Estimates for ideal, clean interfaces

ML-estimated r²SCAN+rVV10 run on cubic Mo3Si(110)/face-centered cubic Ni(111) interface finished: work of separation = 4.33 J/m²
ML-estimated r²SCAN+rVV10 run on M'-type GdTaO4(001)/tetragonal ZnGa2Te4(100) interface finished: work of separation = 0.29 J/m²
ML-estimated r²SCAN+rVV10 run on cubic LaPb3(100)/cubic BAs(110) interface (remark: this method failed a lab check: work of separation) finished: work of separation = 1.31 J/m²
ML-estimated r²SCAN+rVV10 run on Pm-3m TiRe(111) on Pm-3m VTc(110) finished: work of separation = 5.24 J/m²
ML-estimated r²SCAN+rVV10 run on Pnma ZrGe(001) on R-3m TlErS2(0001) (remark: this method failed a lab check: work of separation) finished: work of separation = 0.94 J/m²
ML-estimated r²SCAN+rVV10 run on Pmmn Cu3Ge(001) on Pnma Sr2Si(001) (remark: this method failed a lab check: work of separation) finished: work of separation = 1.85 J/m²
ML-estimated r²SCAN+rVV10 run on cubic LaMg(100)/hexagonal TaS2(0001) interface finished: work of separation = 2.62 J/m²
ML-estimated r²SCAN+rVV10 run on Rh(111) on Sr-ended SrSnO3(010) (orthorhombic perovskite structure) (remark: this method failed a lab check: a work of adhesion's change between two substrates) finished: work of separation = 1.1 J/m²
ML-estimated r²SCAN+rVV10 run on P-3m1 SiTe2(10-10) on Fm-3m PbTe(100) (remark: this method failed a lab check: work of separation) finished: work of separation = 0.25 J/m²
ML-estimated r²SCAN+rVV10 run on P4/nmm HfSiS(001) on P41212 SiO2(001) (remark: this method failed a lab check: work of separation) finished: work of separation = 1.51 J/m²
ML-estimated r²SCAN+rVV10 run on Im-3m W(110) on Fm-3m Pt(111) finished: work of separation = 5.77 J/m²
ML-estimated r²SCAN+rVV10 run on cubic SrZrO3(110)/tetragonal Bi2O2Se(103) interface finished: work of separation = 1.43 J/m²
ML-estimated r²SCAN+rVV10 run on tetragonal Ba2Nb5O9(001)/cubic BaO(100) interface (remark: this method failed a lab check: work of separation) finished: work of separation = 1.58 J/m²
ML-estimated r²SCAN+rVV10 run on CuPd(110) on an OsB2(210) substrate (remark: this method has passed no lab check, and failed one on pairs that react) finished: work of separation = 3.28 J/m²
ML-estimated r²SCAN+rVV10 run on face-centered cubic Au(100)/rhombohedral RbErS2(0001) interface (remark: this method failed a lab check: work of separation) finished: work of separation = 0.39 J/m²
ML-estimated r²SCAN+rVV10 run on face-centered cubic Pd(110)/hexagonal LaSeF(10-10) interface (remark: this method failed a lab check: work of separation) finished: work of separation = 0.68 J/m²
ML-estimated r²SCAN+rVV10 run on Fm-3m HgF2(111) on Fddd Ag2SeO4(001) finished: work of separation = 0.71 J/m²
ML-estimated r²SCAN+rVV10 run on ζ-Fe2N-type W2C(111)/cubic Laves phase YNi2(100) interface finished: work of separation = 4.17 J/m²
ML-estimated r²SCAN+rVV10 run on tetragonal CuAu(110)/monoclinic BaTi2O5(10-1) interface (remark: this method failed a lab check: work of separation) finished: work of separation = 1.14 J/m²
ML-estimated r²SCAN+rVV10 run on hexagonal Sr(10-11)/CrB-type NiB(010) interface finished: work of separation = 1.93 J/m²
ML-estimated r²SCAN+rVV10 run on tetragonal PbTiO3(100)/cubic TiPtGe(110) interface finished: work of separation = 1.9 J/m²
ML-estimated r²SCAN+rVV10 run on defect chalcopyrite ZnIn2Te4(100)/half-Heusler DyNiSb(100) interface finished: work of separation = 1.3 J/m²
ML-estimated r²SCAN+rVV10 run on CsCl-type TiTc(100)/cubic PdCu3(110) interface finished: work of separation = 3.78 J/m²
ML-estimated r²SCAN+rVV10 run on Pmmn RuB2(001) on Pm-3m TaIr3(111) finished: work of separation = 4.43 J/m²